Note: every value here is a machine-learned estimate of the named method's result; none was calculated or measured. Some random noise has been added.

For reference, the ML-DFT-HSE06 E$_{bind}$ for neutral pair from neutral constituents (positive if bound) for Li on Zn's site next to interstitial Pd in zinc-blende ZnSe (F-43m) is 2.7 eV.
For a B interstitial defect paired with Te on a lattice site in Si (silicon), the ML-DFT-HSE06 binding energy (positive if they attract) (between neutral defects) is 1.2 eV.
The ML-DFT-HSE06 result for the trapping energy (energy released when the neutral cluster binds one more neutral interstitial) of interstitial Ag attached to a vacancy whose nearest neighbours include one Se in diamond cubic Si is 4.1 eV.
The table lists the ML-r2SCAN+rVV10 work of separation (relaxed, with the impurity staying on whichever surface gives the lower energy) for an interface holding F impurities at 1.2e15 cm⁻² between Pd (001) and HfO2 (111) (baddeleyite type) (remark: this method failed a lab check: a work of adhesion's change between two substrates) as 1.74 J m⁻².
Property: relaxed interfacial work of separation; system: the Sn (100)/W-terminated tungsten carbide-structured WC (0001) stack with N impurities at 1.1e15 cm⁻² between the layers (remark: this method has passed no lab check, and failed one on pairs that react); ML-r2SCAN+rVV10 value: 1.67 J m⁻².
We report the ML-DFT-r2SCAN dopant segregation energy (best interface site relative to the semiconductor interior, negative if the interface is preferred) for Te at a site normally held by Si at an interface site in the NiSi (MnP type)/SiGe (100) stack (remark: an idealized interface) as -1.92 eV.
Applied to Cl on O's site next to Ta on In's site in bixbyite In2O3 (Ia-3), ML-DFT-HSE06 gives the binding energy (positive if they attract) (between neutral defects) as about -1.3 eV.
For a Sb dopant on a Si site paired with a Br dopant on a Si site in zincblende SiGe (chemically ordered alloy), ML-DFT-HSE06 gives the E_bind (neutral defects, energy released on pairing) as 0.93 eV.
ML-r2SCAN+rVV10 | a layer of TiAl (101) on a substrate of HfO2 (-111) (baddeleyite type) with C at 0.20 monolayer coverage sandwiched between them (remark: this method failed a lab check: a work of adhesion's change between two substrates) | interfacial work of separation (both surfaces relaxed, impurity retained by the one that binds it more strongly) | about 1.8 J m⁻²
For the E_bind for neutral pair from neutral constituents (positive = bound) of a F–Na defect pair (F_{i}–Na_{B}) in hexagonal BN, ML-DFT-HSE06 yields about 1.8 eV.
ML-DFT-r2SCAN predicts the segregation energy (dopant energy at the best interface site minus that inside the semiconductor) for interstitial N sitting between the alpha-FeSi2 (tetragonal) film and the Si (100) surface (remark: an idealized interface) to be -1.4 eV.
Applied to one Mo atom in an interstitial position in the interfacial region of Rh2Ge/Ge (111) (remark: an idealized interface), ML-DFT-r2SCAN gives the segregation energy per dopant atom as -2.54 eV.
Applied to the V(N)–Ni(N) complex in sinoite (disilicon dinitride oxide), ML-DFT-HSE06 gives the pair binding energy (positive = bound) for neutral pair from neutral constituents as 1.4 eV.
ML-DFT-HSE06 | the Br_Te–Nb_i complex in cadmium(II) telluride (CdTe) | binding energy (positive if they attract) (between neutral defects) | about 0.7 eV
The value we adopt for the ML-DFT-HSE06 binding energy (neutral pair relative to its separate neutral parts, positive if bound) of the first-neighbour pair formed by an added Pt atom on top of the layer and N at a site normally held by S in 1L-MoS2 is 2.4 eV.
If you need the separation energy per unit area (after relaxation, impurity kept on the side that minimizes the energy) for the NiAl (110)-on-rutile-structured MgF2 (110) interface carrying N at a coverage of 0.57 ML (remark: not checked against measurements), ML-DFT-r2SCAN gives 0.27 J m⁻².
